Predictions of a model fitted to DFT for real and hypothetical materials (not calculations)

Q: What does ML-HSE06 + spin-orbit coupling give for Mg0.25Zn0.75O/Al0.9375Ga0.0625N on ZnO(0001) (remark: this method failed a lab check)?
A: The valence band offset of Mg0.25Zn0.75O with respect to Al0.9375Ga0.0625N is 0.24 eV.

Task: estimate the ML-r²SCAN+rVV10 with HSE06 band edges result for the Ir(111)–1L α-In2Se3 (octahedral In down) interface (remark: this method failed a lab check).
Answer: Schottky barrier to the conduction band -0.28 eV

Task: estimate the ML-r2SCAN result for the (001) surface of GaTaO4 (space group C2/m).
Answer: DFT-r2SCAN CO adsorption energy -0.40 eV

Q: What does ML-r²SCAN+rVV10 give for Tl2Ag2TiS4(102) (space group I-42m, #121)?
A: The γ_surf is 0.41 J/m^2.